Estimated by a model fitted to DFT

| Crystal | Functional | Remark | Work of separation W_sep [J/m2] |
|---|---|---|---|
| Pnma Ni2Ge(101) on Im-3m Cr(111) | ML-estimated r2SCAN+rVV10 | - | 4.27 |
| film of CuS2(110) on CoB(210) | ML-estimated r2SCAN+rVV10 | - | 1.86 |
| P21/c Pd7Se2(001) on Pnma Ca2GeO4(010) | ML-estimated r2SCAN+rVV10 | this method failed a lab check: work of separation | 1.22 |
| Pnma NiSi(001) on Fm-3m Cu(111) | ML-estimated r2SCAN+rVV10 | - | 3.1 |
| P63/mmc Be(0001) on P-6m2 WN(10-10) | ML-estimated r2SCAN+rVV10 | - | 1.91 |
| film of ZrTe5(010) on PtTe(0001) | ML-estimated r2SCAN+rVV10 | - | 0.3 |
| film of SrMg(110) on Ni2Ge(001) | ML-estimated r2SCAN+rVV10 | - | 2.63 |
| film of Ru(10-10) on cubic ZnS(110) | ML-estimated r2SCAN+rVV10 | this method failed a lab check: work of separation | 2.02 |
| film of Ag2SO4(011) on KMgF3(100) | ML-estimated r2SCAN+rVV10 | - | 0.7 |
| film of ZrC(100) on BaNbO3(100) | ML-estimated r2SCAN+rVV10 | - | 1.75 |
| film of Cu(100) on Ti3AlC(100) | ML-estimated r2SCAN+rVV10 | - | 3.03 |
| film of PtTe2(0001) on Mo2C(101) | ML-estimated r2SCAN+rVV10 | - | 2.12 |